Neural-network predictions for known or invented materials (not first-principles results):

| Compound | Space group | Case | Functional | Remark | Result |
|---|---|---|---|---|---|
| GaAs1−xSbx (x = 0.5625)/GaAs1−xPx (x = 0.1875) interface, coherently strained to (001)-oriented In0.125Al0.875Sb | - | - | ML-HSE06 + spin-orbit coupling | this method failed a lab check | valence band offset Ev(GaAs0.4375Sb0.5625) − Ev(GaAs0.8125P0.1875) 0.14 eV |
| amorphous SiO2/HfO2 gate stack with 3.6×10¹⁴ cations/cm² in its 50% Gd–50% Li oxide dipole layer | - | - | ML-r2SCAN | a learned potential made the glass; this method failed a lab check; the HfO2 is largely crystalline | ΔVT -0.703 V |
| Au(111) on CaTiO3(100) (orthorhombic perovskite structure) | - | - | ML-r²SCAN+rVV10 with HSE06 band edges | - | Ec − EF at the interface 0.73 eV |
| zirconium | #194 | isolated Ti solute atom | ML-r2SCAN | - | heat of solution with respect to the pure elemental solute 0.26 eV |
| GeMoO2 | #13 | - | ML-r²SCAN+U+rVV10 | - | formation enthalpy -1.42 eV per atom |
| Tl(0001)/TiSi2(111) (C49 structure) interface | - | - | ML-r²SCAN+rVV10 | this method failed a lab check | interfacial cleavage energy 1.04 J m-2 |
| β-(AlxGa1−x)2O3 (x = 0.375)/β-Al1.25In0.25Ga0.5O3 interface, coherently strained to (010)-oriented β-AlGaO3 | - | - | an ML model of a dielectric-dependent hybrid + spin-orbit coupling | this method failed a lab check | valence band offset Ev(β-Al0.75Ga1.25O3) − Ev(β-Al1.25In0.25Ga0.5O3) 0.15 eV |
| film of tetragonal AlInP2(100) [zincblende (110)] on β-Mg2Si(111) | - | - | ML-r²SCAN+rVV10 | this method failed a lab check | work of separation (WoS) 0.90 J m-2 |
| GaAs/In0.5Al0.5As0.625P0.375 interface, coherently strained to (001)-oriented GaAs | - | - | ML-HSE06 + spin-orbit coupling | this method failed a lab check | valence band offset Ev(GaAs) − Ev(In0.5Al0.5As0.625P0.375) 0.31 eV |
| Tl3NbSe4 | I-43m | (110) surface | ML-r²SCAN+rVV10 | - | ionization potential 5.39 eV |
| La2Cu2P3 | C2/m | (20-1) surface | ML-r2SCAN | - | surface energy γ 0.77 J m-2 |
| RuW2Zn9 | #166 | - | ML-r2SCAN | - | elastic shear modulus 78 GPa |
| Cd2Ge2As3P | C2 | Sb on Ge's site | ML-r²SCAN+rVV10 with HSE06 band edges | further charges may be stable | (0/+1) charge transition level above the VBM 0.79 eV |
| Cd4AlGaAs2S4 | Cm | (110) surface | ML-r²SCAN+rVV10 | - | ionization potential 5.73 eV |
| SrCaPd2Al2 | #164 | - | ML-r2SCAN | - | formation enthalpy -0.66 eV per atom |
| Sc2Pd2In | #71 | - | ML-r2SCAN | - | plasma energy 3.99 eV |
| Sr2LaSbO6 | #14 | - | ML-r2SCAN | - | static dielectric constant 18.9 |
| amorphous Ge32Se53S15 | - | - | ML-r²SCAN with HSE06's shift | a learned potential made the glass; this method failed a lab check | predicted Tauc-plot optical bandgap 1.68 eV |
| ZnxCd1−xSe (x = 0.6875)/Zn0.75Cd0.1875Mg0.0625S0.375Se0.625 interface, coherently strained to (001)-oriented InP | - | - | ML-HSE06 + spin-orbit coupling | this method failed a lab check | conduction band offset Ec(Zn0.75Cd0.1875Mg0.0625S0.375Se0.625) − Ec(Zn0.6875Cd0.3125Se) 0.17 eV |
| CaF2-type NiSi2(110)/cubic CaO(100) interface | - | - | ML-r²SCAN+rVV10 with HSE06 band edges | this method failed a lab check | Ec − EF at the interface 2.94 eV |
| amorphous Sb39Al31Zr30 oxynitride with 23% N | - | - | ML-r²SCAN+rVV10 | a learned potential made the glass | E_form -2.33 eV per atom |
| LaHS | P63cm | - | ML-HSE06 with spin-orbit coupling where it matters, averaged at 300 K, over all directions | - | direction-averaged hole mass from HSE06 0.93 m0 |
| Sn(100) on Mo2C(101) (ζ-Fe2N structure) | - | - | ML-r²SCAN+rVV10 | this method failed a lab check | interfacial cleavage energy 2.52 J m-2 |
| K2Cu3F8 | Iba2 | - | ML-DD-RSH-CAM with spin-orbit coupling | - | predicted band gap 7.59 eV |